Estimated by a model fitted to DFT

monoclinic ZrO2, Si on Zr's site next to Zn on Zr's site
functional: ML-HSE06
remark: shallow levels aren't counted
location of ε(-2/-3) above the valence band edge: 5.13 eV

bixbyite Sc2O3, nearest-neighbor pair of a Fe_Sc substitution and B in place of one Sc atom
functional: surrogate HSE06
remark: shallow levels aren't counted
-1/-2 level below the conduction band minimum: 0.43 eV

monoclinic HfO2 in P21/c, Al on the Hf sublattice paired with the Sr-on-Hf substitution at nearest-neighbour distance
functional: ML-HSE06
remark: shallow levels aren't counted
charge transition level (-1/-3) below the conduction band minimum: 3.71 eV

β-Si3N4, Ti substituting for Si adjacent to Na on the Si sublattice
functional: surrogate HSE06
binding energy in the neutral charge state: 0.52 eV

CuAu-I ordered InGaAs2 in P-4m2, vacancy left by a missing As atom and Ta at a site normally held by Ga on neighbouring sites, an ordered alloy
functional: surrogate HSE06
remark: shallow levels aren't counted
+2/+1 ionization level above the VBM: 0.16 eV

HfZrO4 in Pc, Fe_Zr-P_O pair, an ordered alloy
functional: surrogate HSE06
remark: shallow levels aren't counted
ε(+5/+4) − E_V: 1.51 eV

wurtzite GaN, C on N's site next to Y on Ga's site
functional: estimated HSE06
remark: shallow levels aren't counted
+3/0 thermodynamic level (from VBM): 0.31 eV

orthorhombic Si2N2O, first-neighbour pair formed by Cl substituting for N and the W-on-Si substitution
functional: ML-predicted HSE06
binding energy evaluated at the conduction band's bottom: -0.11 eV

bulk 2H-MoS2, Re at a Mo site beside a Li_Mo substitution
functional: estimated HSE06
remark: shallow levels aren't counted
ε(-1/-2) above the valence band maximum: 0.66 eV

wurtzite ZnO, Sr on Zn's site next to interstitial Cr
functional: estimated HSE06
remark: shallow levels aren't counted
+3/+2 ionization level above the VBM: 0.53 eV

zinc-blende InP, vacancy-mediated Cl_P (V_P partner) [+3]
functional: ML-estimated r2SCAN
migration barrier: 2.22 eV

SiGe, ordered as zinc blende (the real alloy is random), S atom at an interstitial site carrying total charge +1
functional: ML-HSE06
migration barrier: 1.26 eV

α-Al2O3, B on Al's site next to Sc on Al's site
functional: estimated HSE06
neutral-state association energy: 0.33 eV

GeO2, +3 state of Mn_int, α-quartz
functional: estimated HSE06
hopping barrier for long-range diffusion: 0.35 eV

SnO2 in P42/mnm, migration of interstitial Y, rutile, charge +3
functional: ML-estimated HSE06
long-range migration barrier: 0.78 eV

SiO2, S interstitial in charge state +2, α-quartz
functional: ML-r2SCAN
activation energy for migration: 0.94 eV